Learned estimates of DFT results (not calculations).

Crystal & Space group & Theory & Remark & Result \\
\hline
bilayer KC$_{2}$H$_{3}$O$_{3}$ & - & ML-r2SCAN+rVV10 & this method failed a lab check & work of separation 0.223 J/m² \\
Sm3TaO7 & C2221 & ML-DFT (r2SCAN) & without LO-TO splitting & top optical phonon 866 cm-1 \\